Output of a DFT surrogate for possibly hypothetical materials:

ML-r2SCAN+rVV10 gives Ba$_{4}$BeBi$_{2}$ in I4mm, no. 107 an electron m* (∥ c) of 1.04 m0.